Machine-learning estimates for known or invented materials (not simulated directly):

When a (010) slab of Ba4MnNO8 in No. 65 (from the bulk band edges) is calculated with ML-DFT-HSE06, the ionization potential (IP) is 3.85 eV.

We ran ML-HSE06 + SOC on the junction between InxGa1−xN (x = 0.25) and AlxGa1−xN (x = 0.9375) (substrate: GaN(0001)) (remark: this method failed a lab check) and found that its valence-band offset (In0.25Ga0.75N minus Al0.9375Ga0.0625N) is 0.80 eV.

We ran ML-DFT-r2SCAN on bismuth in copper at 400 K and found that its grain-boundary segregation free energy ΔG_seg is -1.05 eV.

We ran ML-DFT-r2SCAN on MgPd6Al8 in No. 148 and found that its formation energy per atom is -0.77 eV/atom.